Machine-learning estimates, not calculations

We ran estimated r²SCAN+rVV10 on I4/mmm Pt2Si(101) on R-3m Sr2NI(0001) (remark: this method failed a lab check: work of separation) and found that its work of separation is 0.45 J/m².
When Th(110) [Fm-3m]/TiN(100) [Fm-3m] is calculated with estimated r²SCAN+rVV10, the work of separation is 1.69 J/m².